Values estimated by a neural network for materials that may not exist (not calculations).

Cd2BeO3 (space group P21); ML-DFT (r2SCAN); ratio of bulk to shear moduli (K/G) 3.43
monoclinic Sc4GaTeS2 (space group #10); ML-DFT (r2SCAN); ratio of bulk to shear moduli (K/G) 1.71
tetragonal TaNbS (space group #129); ML-r2SCAN+rVV10; ratio of bulk to shear moduli (K/G) 1.50
trigonal Th2As2Te5 (space group #164); ML-r2SCAN+rVV10; ratio of bulk to shear moduli (K/G) 1.72
Zn6IrPd (space group Pm-3); ML-DFT (r2SCAN); ratio of bulk to shear moduli (K/G) 3.06
tetragonal HfV4Mo5 (space group #123); ML-DFT (r2SCAN); ratio of bulk to shear moduli (K/G) 4.55
orthorhombic Hf2GaAgSnIrN2 (space group #69); ML-DFT (r2SCAN); ratio of bulk to shear moduli (K/G) 2.29
tetragonal NbAgPdAu (space group #119); ML-DFT (r2SCAN); ratio of bulk to shear moduli (K/G) 3.08